Compound	Method	Hole barrier from the film into the substrate [eV]
Ag2GeS3(110)/ZnSb2O6(100) heterointerface	ML-r2SCAN+rVV10 with HSE06 band edges	2.57